Output of a DFT surrogate for possibly hypothetical materials.

## Sn$_{2}$GeO$_{6}$ (Pm, No. 6)
ML-HSE06, on the structure from r2SCAN+U results
electronic permittivity: 3.90

## BiSiF$_{7}$ (P2$_{1}$, No. 4)
ML-DFT-r2SCAN results
electronic permittivity: 2.47